Learned estimates of DFT results for possibly hypothetical materials.

ML-DD-RSH-CAM with spin-orbit coupling run on monoclinic ordered La2Sb2Br0.5Cl1.5O7 in C2/m finished: estimated energy band gap = 4.49 eV
ML-HSE run on monoclinic cesium silver fluoride CsAgF6 in C2/m finished: estimated energy band gap = 3.33 eV